{"formula": "Cu2B2SeS3", "sg": "C2", "case": "substitutional nitrogen impurity at the sulfur site (N_S), under the most favorable growth conditions for the defect", "xc": "ML-r2SCAN with HSE06 band edges", "remark": "further charges may be stable", "energy of defect formation with the Fermi level at the gap centre [eV]": 2.07}
{"formula": "Al2Si4O11", "sg": "P-1", "case": "substitutional chlorine impurity at the oxygen site (Cl_O), under the most favorable growth conditions for the defect", "xc": "ML-r2SCAN+rVV10 with HSE06 band edges", "remark": "further charges may be stable", "energy of defect formation with the Fermi level at the gap centre [eV]": 1.17}
{"formula": "Ba3MgPtO6", "sg": "R-3c", "case": "O vacancy, in the growth that favours it most", "xc": "ML-r2SCAN with HSE06 band edges", "remark": "further charges may be stable", "energy of defect formation with the Fermi level at the gap centre [eV]": 1.69}
{"formula": "Ag2BeSnSeTe3", "sg": "Cm", "case": "selenium vacancy (V_Se), under the most favorable growth conditions for the defect", "xc": "ML-r2SCAN+rVV10 with HSE06 band edges", "remark": "further charges may be stable", "energy of defect formation with the Fermi level at the gap centre [eV]": 1.24}
{"formula": "CdYAsS", "sg": "R3m", "case": "substitutional niobium impurity at the yttrium site (Nb_Y), under the most favorable growth conditions for the defect", "xc": "ML-r2SCAN+rVV10 with HSE06 band edges", "remark": "further charges may be stable", "energy of defect formation with the Fermi level at the gap centre [eV]": 1.60}
{"formula": "fluorite-type lead(II) fluoride", "case": "hydrogen interstitial (H_i)", "xc": "an ML model of the study of a defect (r2SCAN+rVV10, against HSE06's band edges)", "remark": "further charges may be stable", "defect formation energy for a midgap Fermi level, minimized over the allowed atomic chemical potentials [eV]": 1.37}
{"formula": "MgZnSeS", "sg": "R3m", "case": "chlorine interstitial (Cl_i), under the most favorable growth conditions for the defect", "xc": "ML-r2SCAN with HSE06 band edges", "remark": "further charges may be stable", "energy of defect formation with the Fermi level at the gap centre [eV]": 2.46}
{"formula": "strontium cyanate (SrC2O2N2)", "sg": "R3c", "case": "hydrogen interstitial (H_i), under the most favorable growth conditions for the defect", "xc": "ML-r2SCAN with HSE06 band edges", "remark": "further charges may be stable", "energy of defect formation with the Fermi level at the gap centre [eV]": 1.41}
{"formula": "aluminium fluoride (AlF3)", "sg": "R-3c", "case": "substitutional sulfur impurity at the fluorine site (S_F), under the most favorable growth conditions for the defect", "xc": "ML-r2SCAN with HSE06 band edges", "remark": "further charges may be stable", "energy of defect formation with the Fermi level at the gap centre [eV]": 3.06}
{"formula": "Zn4As2Se", "sg": "I-42d", "case": "substitutional copper impurity at the zinc site (Cu_Zn)", "xc": "an ML model of the study of a defect (r2SCAN+rVV10, against HSE06's band edges, with one trapped carrier's self-interaction removed)", "remark": "further charges may be stable", "defect formation energy for a midgap Fermi level, minimized over the allowed atomic chemical potentials [eV]": 0.35}
{"formula": "InGa28Al3O48", "sg": "P1", "case": "interstitial O, in the growth that favours it most", "xc": "ML-r2SCAN with HSE06 band edges", "remark": "further charges may be stable", "energy of defect formation with the Fermi level at the gap centre [eV]": 3.72}
{"formula": "strontium orthogermanate (Sr2GeO4)", "sg": "Imm2", "case": "oxygen vacancy (V_O), under the most favorable growth conditions for the defect", "xc": "ML-r2SCAN with HSE06 band edges", "remark": "further charges may be stable", "energy of defect formation with the Fermi level at the gap centre [eV]": 0.26}
{"formula": "Ge2Se3S", "sg": "P42/nmc", "case": "substitutional oxygen impurity at the sulfur site (O_S), under the most favorable growth conditions for the defect", "xc": "ML-r2SCAN with HSE06 band edges", "remark": "further charges may be stable", "energy of defect formation with the Fermi level at the gap centre [eV]": 0.87}
{"formula": "NiCo2AsO6", "sg": "R3", "case": "N on O's site, in the growth that favours it most", "xc": "ML-r2SCAN with HSE06 band edges", "remark": "further charges may be stable", "energy of defect formation with the Fermi level at the gap centre [eV]": 3.07}
{"formula": "CdGeP2", "sg": "I-42d", "case": "Ho on Cd's site, in the growth that favours it most", "xc": "ML-r2SCAN with HSE06 band edges", "remark": "further charges may be stable", "energy of defect formation with the Fermi level at the gap centre [eV]": 1.74}
{"formula": "RbAg3S2", "sg": "C2/m", "case": "substitutional phosphorus impurity at the sulfur site (P_S), under the most favorable growth conditions for the defect", "xc": "ML-r2SCAN with HSE06 band edges", "remark": "further charges may be stable", "energy of defect formation with the Fermi level at the gap centre [eV]": 1.93}